ML estimates for materials that may not exist

We ran ML-r2SCAN+rVV10 on Y6RuI10 (P-1) and found that its hole mass is 2.16 m_e. When VH2 on InAs(001) is calculated with ML-r2SCAN with HSE06 band edges (remark: this method failed a lab check), the electron barrier is -0.52 eV. We ran ML-hybrid DFT (HSE06) on the BaHf(PO4)2(10-11) surface (P-3) (from the bulk band edges) and found that its ionization potential is 9.09 eV. We ran ML-r2SCAN+rVV10 with HSE06 band edges on the Pb (110)/single-layer SnSe junction (remark: this method failed a lab check) and found that its electron barrier is 0.60 eV. When LiBaSmWO6 (P21) is calculated with ML-hybrid DFT (HSE06) (remark: 4f levels left out), the predicted band gap is 4.76 eV. When AsTeSe2 (P1) is calculated with ML-DFT (r2SCAN), the mean electron mass is 0.66 electron masses. We ran ML-DFT (r2SCAN) on V6W5Al (Immm) and found that its shear modulus is 82 GPa. When non-crystalline Si0.56La0.4Ti0.04O1.8 is calculated with ML-DFT (r2SCAN) (remark: a learned potential made the glass), the formation energy is -3.29 eV/atom. When monolayer MoTe2 on Tl(0001) is calculated with ML-r2SCAN+rVV10, the unrelaxed work of separation is 0.48 J/m². When Sr2Au3Zn4Si (P-4m2) is calculated with ML-DFT (r2SCAN), the predicted band gap is 0.00 eV. When BaAg2HfO4 (I222) is calculated with ML-DFT (r2SCAN), the mean electron mass is 0.59 electron masses. We ran ML-r2SCAN+U on the (111) surface of CoInO3 (C2/c) (from the bulk band edges) and found that its ionization potential is 6.33 eV. We ran ML-DFT (r2SCAN) on the (105) surface of HfNbMo (I4mm) and found that its surface energy is 2.21 J/m². We ran ML-r2SCAN+rVV10 with HSE06 band edges on Ti2GaC (0001) deposited on MgO (100) (remark: this method failed a lab check) and found that its electron barrier is 2.27 eV. When PdAs (P63/mmc) is calculated with ML-DFT (r2SCAN), the shear modulus is 26.9 GPa. When BP (boron phosphide) (F-43m) (at 300 K) is calculated with ML-DFT (r2SCAN), the isotopically pure lattice thermal conductivity is 323 W/(m K).